Approximate values from a learned model (not calculations):

ML-r2SCAN+rVV10 gives RbYZnS3 in Cmcm (remark: without LO-TO splitting) a top zone-centre optical mode of 344 1/cm.
ML-r²SCAN predicts that Ga2ZrO5 in Ia-3d (remark: without LO-TO splitting) has a top zone-centre optical mode of 807 1/cm.
ML-r2SCAN+U+rVV10 predicts that PuF5 in C2/c (remark: without LO-TO splitting) has a top zone-centre optical mode of 644 1/cm.
ML-r2SCAN+rVV10 gives Rb2AgCl3 in Pnma (remark: without LO-TO splitting) a top zone-centre optical mode of 210 1/cm.
ML-r²SCAN gives Sc2Al3GaS3O6 in P4mm (remark: without LO-TO splitting) a top zone-centre optical mode of 791 1/cm.
ML-r²SCAN gives Mg2CuPd3F18 in P-1 (remark: without LO-TO splitting) a top zone-centre optical mode of 638 1/cm.
ML-r2SCAN+U predicts that Gd2TiRuO6 in P3m1 (remark: without LO-TO splitting) has a top zone-centre optical mode of 705 1/cm.
ML-r²SCAN predicts that PtSnCr4Se8 in P-1 (remark: without LO-TO splitting) has a top zone-centre optical mode of 271 1/cm.
ML-r²SCAN gives TaSi in P213 (remark: without LO-TO splitting) a top zone-centre optical mode of 403 1/cm.
ML-r2SCAN+U gives Zn2FeSbO6 in P21/m (remark: without LO-TO splitting) a top zone-centre optical mode of 753 1/cm.
ML-r²SCAN predicts that PtAlVO6 in P42nm (remark: without LO-TO splitting) has a top zone-centre optical mode of 816 1/cm.
ML-r2SCANh predicts that ZnSc2SnO6 in Pna21 (remark: without LO-TO splitting) has a top zone-centre optical mode of 715 1/cm.
ML-r2SCAN+rVV10 predicts that EuCu2SiS4 in I222 (remark: without LO-TO splitting) has a top zone-centre optical mode of 538 1/cm.
ML-r²SCAN gives C3H2Cl3N3 in P21/c (remark: without LO-TO splitting) a top zone-centre optical mode of 3104 1/cm.
ML-r2SCAN+rVV10 predicts that CuCl3 in Cmc21 (remark: without LO-TO splitting) has a top zone-centre optical mode of 373 1/cm.
ML-r2SCANh gives Rb2Al2GeF8 in P4/mmm (remark: without LO-TO splitting) a top zone-centre optical mode of 656 1/cm.